Learned estimates of DFT results for materials that may not exist (not calculations):

[ML-r²SCAN+rVV10] La₅Zr₇Te₃₂Rh₈ (P2₁): formation energy = -1.0 eV/atom
[ML-r²SCAN+rVV10] Hf₂F₃Cl₃ (P6̄2m): effective mass of electrons = 1.8 m0
[ML-r²SCAN+rVV10] bilayer FeI2 (remark: this method failed a lab check): work of adhesion = 0.22 J m⁻²
[ML-HSE06+SOC] In₀.₁₈₇₅Al₀.₁₂₅Ga₀.₆₈₇₅N/In₀.₀₆₂₅Al₀.₉₃₇₅N on Al₀.₄₃₇₅Ga₀.₅₆₂₅N(0001) (remark: this method failed a lab check): valence-band offset (In₀.₁₈₇₅Al₀.₁₂₅Ga₀.₆₈₇₅N minus In₀.₀₆₂₅Al₀.₉₃₇₅N) = 0.8 eV
[ML-RPBE] Ba₂Rh₂In₃(311̄) (C2/m): E_ads of CO (RPBE) = -1.6 eV
[ML-r²SCAN+rVV10] silver indium selenide (101) [I4̄2d]/indium disilicate (110) [C2/m] stack (remark: this method failed a lab check): interfacial work of separation = 0.7 J m⁻²
[ML-r²SCAN] Y₈TaAl₂Zn₂Pt₃ (R3̄m): formation energy = -0.7 eV/atom
[ML-r²SCAN] Ta₃Os gate electrode on a-Al₂O₃ (remark: a learned potential made the glass; this method failed a lab check): Φm,eff = 3.9 eV
[ML-r²SCAN] Zn₂TiCO₆ (P2): formation energy = -2.0 eV/atom
[ML-r²SCAN] CaSc₂SnO (P4/mmm): elastic shear modulus = 52 GPa
[ML-r²SCAN] SmTi₃O₃N₃ (I2₁3): bulk modulus = 196 GPa
[ML-HSE06 on a learned potential's paths] Ba₄Ge₃O₁₀ (Cmce), migration of the O vacancy, ion charge: -2, path: the easiest: barrier height for migration = 0.5 eV